Machine-learning estimates (not first-principles results)

ML-r²SCAN gives cubic NbCr4Al in F-43m a lowest plasmon energy of 20.2 eV.